According to ML-HSE06, interstitial Sr in SrLa2H8 (space group Immm) (remark: further charges may be stable) has a transition level above valence band (+1/0) of 2.20 eV.

At the ML-r²SCAN+rVV10 level, Pt2SnBi3 (space group Pm) shows an estimated band gap of 0.00 eV.

According to ML-r2SCAN, AgBaInF6 (space group Cm) has a static dielectric constant of 9.5.

At the ML-HSE06 level, Mg4HgSe5(11-20) (space group R3m) (from the bulk band edges) shows an ionization potential of 6.05 eV.

According to ML-r2SCAN, amorphous Al67Zr22Ni11 oxide (remark: a learned potential made the glass) has a static dielectric constant of 12.2.

At the ML-r2SCAN level, MgHf5N6 (space group C2/m) shows a plasma energy in r2SCAN of 5.95 eV.

At the ML-r²SCAN+U level, HfZr7Mo8O32 (space group I-42m) shows a bulk modulus of 247 GPa.

According to ML-r²SCAN+rVV10, glassy B2O3–P2O5–SiO2 (31.2 mol% B2O3, 28.8 mol% P2O5, 40 mol% SiO2) (remark: a learned potential made the glass) has a formation energy of -2.53 eV/atom.